{"compound": "tetragonal Cu2ZrSi2", "space_group": "I4/mmm", "system": "(1 0 3) facet", "method": "ML-DFT-r2SCAN", "adsorption energy of H by r2SCAN [eV]": -0.15}
{"compound": "Au6BiS2", "space_group": "P-3m1", "system": "(11-20) surface", "method": "ML-r2SCAN+rVV10", "surface energy [J/m2]": 0.64}